ML-r2SCAN+rVV10 with HSE06 band edges gives a film of YSb(100) on Sr2PdO3(001) (remark: this method failed a lab check) a Schottky barrier Φn of 0.53 eV.
ML-DFT-HSE06 predicts that a missing Ba atom in Sc2Ba3P4 (No. 15) (remark: further charges may be stable) has a transition level ε(1−/0) measured from the VBM of 0.29 eV.
ML-DFT-HSE06 gives Ta3V5Pd5 (Pmm2) a predicted band gap of 0.00 eV.
ML-HSE06, on the structure from r2SCAN+U predicts that Zn2Ge3O8 (No. 12) has an electronic contribution to the dielectric constant of 3.60.
ML-r2SCAN+rVV10 gives a-La–Si–Al–Sr–O (11.9 at.% La, 11.9 at.% Si, 10.4 at.% Al, 4.2 at.% Sr and 61.5 at.% O) (remark: a learned potential made the glass) a ΔEf of -3.38 eV per atom.
ML-DFT-r2SCAN predicts that NbTmO4 (No. 13) (remark: without LO-TO splitting) has an ω_max(Γ) of 804 cm⁻¹.
ML-r2SCAN with HSE06 band edges gives interstitial La in La6CrO12 (P2221) (in the growth that favours it most) (remark: further charges may be stable) a defect formation energy at mid-gap of 1.27 eV.
ML-r2SCAN+rVV10 predicts that ScCa3As3 (No. 62) has a G-modulus of 28.7 GPa.